Cu2Ni3Ba [P6/mmm, #191], neutral Ba vacancy; ML-GGA-PBEsol; net moment change per monovacancy (ΔM_vac): 0.147 μ_B